orthorhombic SrSm2O4 [No. 62], (001) face by ML-DFT-r2SCAN (remark: 4f levels left out) -> ionization potential 5.40 eV
LiBaFeF6 [P312], (0001) surface by ML-DFT-r2SCAN -> ionization potential 6.24 eV
monoclinic Ac2TiO5 [No. 15], (11-2) face by ML-DFT-r2SCAN -> ionization potential 5.65 eV
monoclinic Na2CaMgAl2N4 [No. 4], (102) face by ML-DFT-r2SCAN -> ionization potential 2.89 eV
triclinic Cs12GdTe4I7 [No. 1], (10-1) face by ML-DFT-r2SCAN -> ionization potential 3.54 eV
orthorhombic In2GaAs3 [No. 44], (110) face by ML-DFT-r2SCAN -> ionization potential 5.15 eV
monoclinic Sr2TiO4 [No. 14], (21-1) face by ML-DFT-r2SCAN -> ionization potential 5.42 eV
TlAg3S2F6 [P1], (010) surface by ML-r2SCAN+rVV10 -> ionization potential 6.02 eV
tetragonal In2SbAs [No. 92], (100) face by ML-r2SCAN+rVV10 -> ionization potential 4.98 eV
trigonal Ca2GdAu2O4Cl [No. 164], (01-12) face by ML-DFT-r2SCAN -> ionization potential 4.89 eV
monoclinic CoYAlTiO6 [No. 7], (010) face by ML-DFT-r2SCAN -> ionization potential 5.11 eV
Zn21PtS22 [P-1], (001) surface by ML-DFT-r2SCAN -> ionization potential 5.27 eV
orthorhombic BePSiO4 [No. 74], (110) face by ML-DFT-r2SCAN -> ionization potential 5.34 eV
Mg4Ga7AlSn4N16 [I-4], (101) surface by ML-DFT-r2SCAN -> ionization potential 5.07 eV
triclinic Mg2Zn2Si3As6S [No. 1], (001) face by ML-DFT-r2SCAN -> ionization potential 5.35 eV
orthorhombic Y2RuO6 [No. 61], (001) face by ML-DFT-r2SCAN -> ionization potential 5.73 eV
orthorhombic YAl4N5 [No. 36], (110) face by ML-DFT-r2SCAN -> ionization potential 4.55 eV
tetragonal Mg4ZnTe5 [No. 82], (210) face by ML-DFT-r2SCAN -> ionization potential 5.95 eV
rhombohedral K2Sm2IrO7 [No. 167], (01-12) face by ML-r2SCAN+rVV10 (remark: 4f levels left out) -> ionization potential 3.79 eV
orthorhombic La2Cu2O5 [No. 63], (130) face by ML-r2SCAN+U+rVV10 -> ionization potential 4.69 eV
orthorhombic Ca2Mg(CO3)3 [No. 62], (011) face by ML-DFT-r2SCAN -> ionization potential 6.27 eV
Zr2In7SbS14 [Pmn21], (110) surface by ML-DFT-r2SCAN -> ionization potential 5.68 eV
trigonal MgCdTeS [No. 156], (10-14) face by ML-DFT-r2SCAN -> ionization potential 5.61 eV
orthorhombic Hf3GeO8 [No. 65], (100) face by ML-DFT-r2SCAN -> ionization potential 7.56 eV